Machine-learning estimates, not calculations

crystal  symmetry  case  theory  remark  result
monoclinic hafnium dioxide  -  manganese at the hafnium position next to barium at the hafnium position  surrogate HSE  -  binding energy Eb ((Ba_{Hf}–Mn_{Hf})′′′′′ from Ba_{Hf}′′ + Mn_{Hf}′′′, positive means attraction) -0.95 eV
theta-aluminium oxide  -  tellurium at the oxygen position next to tantalum at the aluminum position  ML-HSE  shallow levels aren't counted  acceptor ionization energy (0/-) 6.18 eV
rutile TiO2  P42/mnm  interstitial C next to interstitial vanadium (V, which isn't a vacancy)  estimated HSE  -  binding energy Eb ((C_{i}–vanadium_{i})′ from C_{i}′ + vanadium_{i}^{×}, positive means attraction) 0.98 eV
monoclinic ZrO2  P21/c  interstitial O next to interstitial vanadium (V, which isn't a vacancy)  ML-HSE  -  binding energy Eb ((O_{i}–vanadium_{i})′′ from O_{i}′′ + vanadium_{i}^{×}, positive means attraction) 0.31 eV
4H-carborundum  -  migration of the calcium interstitial, doubly positive  ML-HSE  -  migration barrier 2.35 eV
diamond cubic elemental silicon  -  fluorine interstitial defect next to a chlorine interstitial defect  ML-estimated HSE  -  binding energy Eb ((Cl_{i}–F_{i})^{×} from Cl_{i}^{•} + F_{i}′, positive means attraction) 1.34 eV
InGaZnO4  P2/m  Ba on In's site next to Nb on In's site, an ordered alloy  surrogate HSE  -  binding energy Eb (neutral defects, positive means attraction) 3.09 eV
CuAu-type In0.5Ga0.5As  -  iron at the indium position next to iron at the gallium position, alloy in an ordered configuration  estimated HSE  -  binding energy Eb ((Fe_{Ga}–Fe_{In})^{×} from Fe_{Ga}^{×} + Fe_{In}^{×}, positive means attraction) 0.28 eV
HfZrO4  Pc  Mn on Hf's site next to Ta on Hf's site, an ordered alloy  estimated HSE  -  binding energy Eb ((Mn_{Hf}–Ta_{Hf})′′′′ from Mn_{Hf}′′′ + Ta_{Hf}′, positive means attraction) -0.08 eV
α-gallium mononitride  -  nickel interstitial defect next to cadmium at the gallium position  surrogate HSE  -  binding energy Eb ((Cd_{Ga}–Ni_{i})^{•} from Cd_{Ga}′ + Ni_{i}^{••}, positive means attraction) 1.38 eV
AlN  P63mc  Ru migration by the interstitial mechanism, wurtzite, charge +4  estimated r²SCAN  -  migration barrier 2.88 eV
cubic boron monoarsenide  -  tungsten at the boron position next to an arsenic-on-boron antisite defect  ML-HSE  -  binding energy Eb (n-type limit, EF = Ec, positive means attraction) 0.48 eV
diamond (carbon)  -  potassium interstitial defect next to a tin substitutional  surrogate HSE  -  binding energy Eb (EF = Ev + Eg/2, positive means attraction) -0.07 eV
cubic scandium(III) oxide  -  carbon interstitial defect next to fluorine at the oxygen position  surrogate HSE  shallow levels aren't counted  (5+/3+) charge transition level below the CBM 3.66 eV
zinc-blende gallium monophosphide  -  phosphorus-vacancy-assisted migration of phosphorus-site fluorine, triply positive  surrogate r²SCAN  -  migration barrier 2.37 eV
magnesium monoxide  Fm-3m, no. 225  nickel interstitial defect next to sodium at the magnesium position  surrogate HSE  -  binding energy Eb ((Na_{Mg}–Ni_{i})′ from Na_{Mg}′ + Ni_{i}^{×}, positive means attraction) 0.23 eV